# Approximate values from a learned model for known or invented materials

Formula	Symmetry	Case	Theory	Remark	Result
non-crystalline SiO$_{2}$–ZrO$_{2}$ (92 mol% SiO$_{2}$, 8 mol% ZrO$_{2}$)	-	-	ML-r2SCAN meta-GGA	a learned potential made the glass	formation energy -2.96 eV/atom
non-crystalline (HfO$_{2}$)$_{0.724}$(Al$_{2}$O$_{3}$)$_{0.149}$(SiO$_{2}$)$_{0.126}$	-	-	ML-r2SCAN+rVV10	a learned potential made the glass	Young's modulus 142 GPa
TiVPdHg	P4/nmm	-	ML-r2SCAN meta-GGA	-	shear modulus 37.0 GPa
amorphous Ge12S88	-	-	ML-HSE06 hybrid DFT	a learned potential made the glass	estimated gap without tail states 3.24 eV
BeGeSbP	Cc	Ge$_\text{i}$ defect	ML-HSE06 hybrid DFT	further charges may be stable	transition level above valence band (+1/0) 0.58 eV
ZrS$_{2}$ monolayer supported on Ir(100)	-	-	ML-r2SCAN+rVV10 with HSE06 band edges	this method failed a lab check	electron barrier 0.75 eV
Zr$_{3}$Au on Si(111)	-	-	ML-r2SCAN meta-GGA	-	interface energy -0.53 J/m²
SrLaSbTe	R3m	F$_\text{Te}$ defect	ML-HSE06 hybrid DFT	further charges may be stable	transition level above valence band (+1/0) 0.89 eV
BiInS	Pnma	pair of Bi_S and S_Bi antisite defects, charge: 0	ML-r2SCAN+rVV10	-	energy to exchange two nearby atoms 1.24 eV
BaSi$_{5}$	P6/mmm	-	ML-PBEsol + SOC	-	resistivity at 300 K 20.8 μΩ cm
Pd$_{4}$Si	Fdd2	-	ML-r2SCAN meta-GGA	-	formation energy -0.46 eV/atom
KNdS$_{2}$(10$\bar{1}$4) [R$\bar{3}$m] with an Au(111) [Fm$\bar{3}$m] overlayer	-	-	ML-r2SCAN+rVV10	this method failed a lab check	work of separation 0.87 J/m²